Estimates for ideal, clean interfaces

At the ML-estimated r2SCAN+rVV10 level, Fd-3m NdMg2(110) on a Pm-3m Ni3Si(110) substrate shows an ideal work of separation of 3.69 J m⁻².
At the ML-estimated r2SCAN+rVV10 level, P42/mnm V8N(110) on P63/mmc Sc2O2S(0001) (remark: this method failed a lab check: work of separation) shows an ideal work of separation of 2.18 J m⁻².
At the ML-estimated r2SCAN+rVV10 level, P6/mmm VB2(10-12) on a Fm-3m TaN(100) substrate shows an ideal work of separation of 4.6 J m⁻².
At the ML-estimated r2SCAN+rVV10 level, a film of Pd(001) on Ti-terminated CaTiO3(010) (remark: this method failed a lab check: a work of adhesion's change between two substrates) shows an ideal work of separation of 1.45 J m⁻².